These calculated values have been blurred a little, so none is exact.

Q: What is the approximate hybrid DFT (HSE06) Eb (positive means attraction) for neutral defects for Mg on Hf's site next to Ti on Hf's site in HfZrO4 (Pc, an ordered alloy) (remark: the host may rearrange around Mg_Hf(0))? A: 0.6 eV.
Q: What is the approximate hybrid DFT (HSE06) Eb (positive means attraction) for neutral defects for an Al vacancy paired with substitutional Zn on the Al site in AlN (remark: Zn_Al–v_Al can rearrange into a lower defect; v_Al can rearrange into a lower defect)? A: about 0.78 eV.
[approximate hybrid DFT (HSE06)] The Eb (positive means attraction) for neutral defects for a H interstitial defect paired with substitutional O on the C site in 4H-CSi is 2.75 eV.
Within the approximate hybrid DFT (HSE06) approximation, the Eb (positive means attraction) for neutral defects for substitutional Na on the Cd site paired with substitutional Na on the Cd site in CdTe (remark: a lower state of Na_Cd–Na_Cd(0) may be missing) takes the value 0.67 eV.
The approximate hybrid DFT (HSE06) functional places the Eb (positive means attraction) for neutral defects for a Li interstitial defect paired with substitutional Be on the Ga site in GaN at about 3.82 eV.
In the case of a H interstitial defect paired with a S vacancy in molybdenite (MoS2) (P63/mmc, hexagonal), the Eb (positive means attraction) for neutral defects from approximate hybrid DFT (HSE06) is about 2.0 eV.
For the Eb (positive means attraction) for neutral defects for a F interstitial defect paired with substitutional La on the Hf site in monoclinic HfO2 (remark: the host may rearrange around La_Hf–F_i(0); the host may rearrange around F_i(0); F_i can rearrange into a lower defect), the approximate hybrid DFT (HSE06) value is 1.64 eV.
When substitutional Si on the Al site paired with substitutional Si on the Al site in AlAs is treated with approximate hybrid DFT (HSE06), the Eb (positive means attraction) for neutral defects is about 0.1 eV.
The approximate hybrid DFT (HSE06) data give the Eb (positive means attraction) for neutral defects for a Zn antisite on the Ga site paired with substitutional W on the In site in GaInO4Zn (P2/m, monoclinic, long-range-ordered alloy) as about 2.6 eV.
If you need the Eb (positive means attraction) for neutral defects for a Ti vacancy paired with substitutional La on the Sr site in antiferrodistortive O3SrTi (remark: sensitive to the host's soft mode; the perfect host can distort, which the reference lacks; the host may rearrange around La_Sr–v_Ti(0); La_Sr–v_Ti can rearrange into a lower defect; the host may rearrange around v_Ti(0); v_Ti can rearrange into a lower defect), approximate hybrid DFT (HSE06) gives 2.3 eV.
For substitutional P on the Se site paired with substitutional P on the Se site in 2H-Se2W (remark: P_Se–P_Se(0) has its parts in two layers), the Eb (positive means attraction) for neutral defects at the approximate hybrid DFT (HSE06) level of theory is 0.25 eV.
[approximate hybrid DFT (HSE06)] The Eb (positive means attraction) for neutral defects for Mg on Ga's site next to interstitial Ga in β-Ga2O3 (C2/m) is about 3.8 eV.
With exchange and correlation described by approximate hybrid DFT (HSE06), the Eb (positive means attraction) for neutral defects for a C interstitial defect paired with a substitutional Te impurity in Si (remark: the host may rearrange around Te_Si–C_i(0)) is about 1.74 eV.
For the O self-interstitial paired with a H interstitial defect in m-O2Zr, the Eb (positive means attraction) for neutral defects expected from approximate hybrid DFT (HSE06) is 2.53 eV.
